Surrogate-model predictions

C15 YPt₂(110)/cubic V₃Ge(110) interface by surrogate r2SCAN+rVV10 → W_sep 4.6 J/m²
I4/mmm TiAl3(001) on Fm-3m MgS(100) by surrogate r2SCAN+rVV10 (remark: this method failed a lab check: work of separation) → W_sep 1.5 J/m²
P63/mcm Y5Si3(10-10) on Pnma IrSi(101) by surrogate r2SCAN+rVV10 → W_sep 3.4 J/m²
bcc Na(100)/orthorhombic Pd₂B(010) interface by surrogate r2SCAN+rVV10 → W_sep 1.8 J/m²
antifluorite K₂Te(111)/spinel Co₃O₄(111) interface by surrogate r2SCAN+rVV10 → W_sep 1.2 J/m²
rhombohedral Y₂C(0001)/trigonal La₂O₂S(01-11) interface by surrogate r2SCAN+rVV10 (remark: this method failed a lab check: work of separation) → W_sep 1.2 J/m²
P6/mmm YCu5(0001) on P63/mmc NbSe2(0001) by surrogate r2SCAN+rVV10 → W_sep 2.1 J/m²
Fm-3m LaSb(100) on P4132 Mo3Al2C(110) by surrogate r2SCAN+rVV10 → W_sep 1.9 J/m²